A fitted model's guesses for real and hypothetical materials (not first-principles results)

[ML-r2SCAN] rhombohedral Al₈CuZr₂ (#166): Weiss constant θ = 88 K
[ML-r2SCAN] tetragonal AgCu₃Sc₄ (#123): elastic stiffness constant C13 = 73 GPa
[ML-r2SCAN] rhombohedral C₃Hf₂Mn₄NZr₆ (#166): energy width ΔE of the hyperbolic window = 0.000 eV
[ML-r2SCAN] orthorhombic Cr₆GaZn (#63): density ρ = 6.72 g/cm^3